Output of a DFT surrogate for possibly hypothetical materials (not calculations).

monoclinic Ca2Pd3O8 [C2/m, No. 12]; ML-r²SCAN; incompressibility: 130 GPa
silver containing dissolved thallium at 600 kelvin; ML-r²SCAN; GB segregation free energy: -0.2 eV